Output of a DFT surrogate (not calculations)

Sc-Fe-Ga compound Sc4FeGa3 (#65) / ML-r²SCAN / shear modulus 42.5 GPa
KTbAlH7 (P4/mmm) / ML-r²SCAN / static relative permittivity 10.7
In0.5Al0.5As0.5625P0.4375/Zn0.3125Mg0.6875Te on GaAs0.1875Sb0.8125(001) / ML-HSE06 + SOC (remark: this method failed a lab check) / conduction band offset (Zn0.3125Mg0.6875Te relative to In0.5Al0.5As0.5625P0.4375) 0.82 eV
Hf3Bi on amorphous SiO2 / ML-r²SCAN (remark: a learned potential made the glass; this method failed a lab check) / effective work function of the metal on the dielectric 3.98 eV
tin dioxide (#29), gallium dopant on a tin site / ML-PBE0 (remark: further charges may be stable) / (-/0) CTL above the VBM 1.47 eV
non-crystalline Si0.4Ti0.31P0.17B0.12O2.02 / ML-r²SCAN (remark: a learned potential made the glass) / static dielectric constant ε0 6.88
LiCoSi2B12 (#7) / ML-r²SCAN / bulk modulus 181 GPa
amorphous Si65Nb18P17 oxide / ML-r²SCAN+rVV10 (remark: a learned potential made the glass) / ρ 2.64 g/cm3
parawollastonite-type cadmium metasilicate, (010) surface plane, from the bulk band edges / ML-r²SCAN / ionisation energy 7.45 eV
ordered K0.5Li0.5Al2SbO6 (#1), at 300 K / ML-r²SCAN / lattice thermal conductivity κ_pure of isotopically pure material 6.8 W/m-K
Sn3Zr on amorphous Al2O3 / ML-r²SCAN (remark: a learned potential made the glass; this method failed a lab check) / effective work function of the metal on the dielectric 4.23 eV
BaGa3 (Pm-3m), (111) surface / ML-r²SCAN / E_vac − EF 2.89 eV
Pd-Au-Be compound Pd2Au2Be (#194) / ML-r²SCAN / heat of formation -0.27 eV per atom
Li2WGeSe3S (I4mm) / ML-r²SCAN (remark: without LO-TO splitting) / highest optical phonon frequency at Γ 407 cm^-1
crystalline MoV electrode on a-ZrO2, interfacial oxygen 4.5 nm⁻² / ML-r²SCAN (remark: a learned potential made the glass; this method failed a lab check) / effective work function of the metal on the dielectric 3.97 eV
Sc6Sn2BiTe3 (C2/m) / ML-r²SCAN / predicted electronic band gap 0.00 eV